Formula & Functional & Remark & Density ρ [g/cm^3] \\
\hline
amorphous HfAsSe (atomic ratio Hf:As:Se = 23:33:44) & ML-r²SCAN+rVV10 & a learned potential made the glass & 6.66 \\
amorphous Hf–Mg–Sc–O (25.8 at.% Hf, 7.3 at.% Mg, 3.3 at.% Sc and 63.7 at.% O) & ML-r²SCAN+rVV10 & a learned potential made the glass & 8.18 \\
amorphous Sn73Zr14Ta13 oxide & ML-r²SCAN+rVV10 & a learned potential made the glass & 6.62 \\
amorphous N13Ti15Mg27Cu45 & ML-r2SCAN & a learned potential made the glass & 5.16 \\